Neural-network predictions for materials that may not exist (not calculations):

We ran ML-r2SCAN+rVV10 with HSE06 band edges on F-43m AlSb(111)B on P63/mmc WTe2(0001) and found that its valence offset (film less substrate) is 0.59 eV.
When a neutral missing O atom (v(O)) in AmSr2K3O6 (No. 12) (O-rich) is calculated with ML-r²SCAN, the defect formation energy is 4.36 eV.
When the (111) V5GeSi2 surface (No. 69) is calculated with ML-r²SCAN, the adsorption energy of HCOO by r2SCAN is -3.29 eV.
We ran ML-r²SCAN on Cu2FeMnPm (No. 119) and found that its bulk modulus is 93 GPa.
When the Ca3PN(110)/SrP(10-10) interface is calculated with ML-r2SCAN+rVV10 with HSE06 band edges, the valence offset (film less substrate) is 0.31 eV.
When the ZrPd3/H-terminated diamond(110) interface is calculated with ML-r2SCAN with HSE06 band edges (remark: this method failed a lab check), the electron barrier is 4.77 eV.
We ran ML-r2SCAN with hybrid band edges on the a-Tm0.7La0.3O1.29N0.14/GaSb interface (remark: a learned potential made the glass; this method failed a lab check; 4f levels left out) and found that its electron barrier is 2.07 eV.
We ran ML-PBEsol+SOC on InIrNb (No. 189) and found that its resistivity at 300 K is 79 μΩ cm.
We ran ML-r2SCAN+rVV10 on Tl4CsCl5 (No. 71) and found that its hole mass is 0.81 m_e.
When Hf(0001) on Zr3GeO8(101) is calculated with ML-r2SCAN+rVV10 with HSE06 band edges (remark: this method failed a lab check), the electron barrier is 0.87 eV.
When the (0001) surface of Zr5CdBi3 (P63/mcm) is calculated with ML-r²SCAN, the work function is 3.41 eV.
When the V3Rh/CdSe(0001) interface is calculated with ML-r2SCAN with HSE06 band edges (remark: this method failed a lab check), the electron barrier is -0.46 eV.
When CoAl(110) bonded to SnO2-terminated BaSnO3(001) (cubic perovskite structure) is calculated with ML-r2SCAN+rVV10 with HSE06 band edges, the electron barrier is -0.33 eV.
When Co(0001) bonded to BaSO4(001) (baryte structure) is calculated with ML-r2SCAN+rVV10 with HSE06 band edges, the electron barrier is 4.04 eV.
When the SrHfxSn1−xO3 (x = 0.25)–AgTaxNb1−xO3 (x = 0.75) heterointerface, (001) orientation, at the in-plane lattice constant of CaZrO3 is calculated with an ML model of a dielectric-dependent hybrid+SOC (remark: this method failed a lab check), the electron barrier from the first layer into the second is -1.35 eV.
We ran ML-r²SCAN on the W–V antisite pair in Pt2WV (No. 65) (charge: 0) and found that its energy to exchange two nearby atoms is 0.18 eV.